Learned estimates of DFT results for possibly hypothetical materials:

ZnBe2Se3 [Cc], beryllium-site aluminum (AlBe), in the growth limit that most favours this defect by ML-r2SCAN with HSE06 band edges (remark: further charges may be stable) -> formation energy with the Fermi level at midgap 0.29 eV
CoSi3P3 [Cm], phosphorus on the cobalt site (PCo), in the growth limit that most favours this defect by ML-r2SCAN+rVV10 with HSE06 band edges (remark: further charges may be stable) -> formation energy with the Fermi level at midgap 2.24 eV
BaZnP2O7 [P-1], platinum interstitial defect (Pt_i), in the growth limit that most favours this defect by ML-r2SCAN with HSE06 band edges (remark: further charges may be stable) -> formation energy with the Fermi level at midgap 3.97 eV
La2HfTiO7 [Ima2], Si on Ti's site, in the growth that favours it most by ML-r2SCAN with HSE06 band edges (remark: further charges may be stable) -> formation energy with the Fermi level at midgap 0.83 eV
α-WCl6, chlorine vacancy (VCl), in the growth limit that most favours this defect by ML-r2SCAN+rVV10 with HSE06 band edges (remark: further charges may be stable) -> formation energy with the Fermi level at midgap 0.17 eV
Bi7Nb3O18 [P1], interstitial H, in the growth that favours it most by ML-r2SCAN with HSE06 band edges (remark: further charges may be stable) -> formation energy with the Fermi level at midgap 0.15 eV
Cu2CdSnSe3S [Cm], Er substitutional on Cu, at the chemical potential limit most favorable to the defect by ML-r2SCAN with HSE06 band edges (remark: further charges may be stable) -> formation energy with the Fermi level at midgap 2.00 eV
ordered Mg0.5Cd0.5Te [Pmc2_1], tellurium-site neodymium (NdTe), in the growth limit that most favours this defect by ML-r2SCAN+rVV10 with HSE06 band edges (remark: further charges may be stable) -> formation energy with the Fermi level at midgap 3.25 eV
BaTe2 [I4/mcm], interstitial H, in the growth that favours it most by ML-r2SCAN+rVV10 with HSE06 band edges (remark: further charges may be stable) -> formation energy with the Fermi level at midgap 1.55 eV
In2Ga2Sb3P [I-4], antimony vacancy (VSb), in the growth limit that most favours this defect by ML-r2SCAN+rVV10 with HSE06 band edges (remark: further charges may be stable) -> formation energy with the Fermi level at midgap 2.09 eV
NaSmSe2 [R-3m], samarium-site terbium (TbSm), in the growth limit that most favours this defect by ML-r2SCAN+rVV10 with HSE06 band edges (remark: further charges may be stable) -> formation energy with the Fermi level at midgap -0.07 eV
Cd2Ge2AsP3 [C2], interstitial Ag by an ML model of the study of a defect (r2SCAN, against HSE06's band edges) (remark: further charges may be stable) -> defect formation energy at mid-gap under the most favorable growth conditions 1.71 eV
Y3Cu3S4 [I-43d], Co on Y's site, in the growth that favours it most by ML-r2SCAN with HSE06 band edges (remark: further charges may be stable) -> formation energy with the Fermi level at midgap 1.61 eV
ordered AlSb0.8P0.2 [Pna2_1], phosphorus-site selenium (SeP), in the growth limit that most favours this defect by ML-r2SCAN with HSE06 band edges (remark: further charges may be stable) -> formation energy with the Fermi level at midgap 0.49 eV
ordered Hg0.25Zn0.75Se [Pmn2_1], selenium-site bromine (BrSe) by an ML model of the study of a defect (r2SCAN+rVV10, against HSE06's band edges) (remark: further charges may be stable) -> defect formation energy at mid-gap under the most favorable growth conditions 0.44 eV
Ca3Al3PaSi2O14 [P321], aluminum-site magnesium (MgAl), in the growth limit that most favours this defect by ML-r2SCAN with HSE06 band edges (remark: further charges may be stable) -> formation energy with the Fermi level at midgap 0.53 eV
Ba3Te2O9 [P6_3/mmc], tellurium-site antimony (SbTe) by an ML model of the study of a defect (r2SCAN, against HSE06's band edges, with one trapped carrier's self-interaction removed) (remark: further charges may be stable) -> defect formation energy at mid-gap under the most favorable growth conditions 0.86 eV
Cu6Si5As12O46 [R32], hydrogen interstitial defect (H_i), in the growth limit that most favours this defect by ML-r2SCAN with HSE06 band edges (remark: further charges may be stable) -> formation energy with the Fermi level at midgap 0.27 eV
Ag2Al2OS3 [C2], aluminum on the silver site (AlAg), in the growth limit that most favours this defect by ML-r2SCAN with HSE06 band edges (remark: further charges may be stable) -> formation energy with the Fermi level at midgap 2.91 eV
Mg2HgTe3 [Fdd2], magnesium vacancy (VMg), in the growth limit that most favours this defect by ML-r2SCAN with HSE06 band edges (remark: further charges may be stable) -> formation energy with the Fermi level at midgap 1.26 eV
wurtz-stannite Ag2CdSiS4, iron interstitial defect (Fe_i) by an ML model of the study of a defect (r2SCAN, against HSE06's band edges) (remark: further charges may be stable) -> defect formation energy at mid-gap under the most favorable growth conditions 2.21 eV
Ba2LaTaS6 [P2_1/c], tantalum-site thorium (ThTa), in the growth limit that most favours this defect by ML-r2SCAN with HSE06 band edges (remark: further charges may be stable) -> formation energy with the Fermi level at midgap 0.71 eV
Ca3Cu2Zn2As4 [P-3m1], calcium-site neodymium (NdCa), in the growth limit that most favours this defect by ML-r2SCAN with HSE06 band edges (remark: further charges may be stable) -> formation energy with the Fermi level at midgap 0.91 eV
LiIrSe2 [R-3m], selenium-site carbon (CSe), in the growth limit that most favours this defect by ML-r2SCAN+rVV10 with HSE06 band edges (remark: further charges may be stable) -> formation energy with the Fermi level at midgap 3.61 eV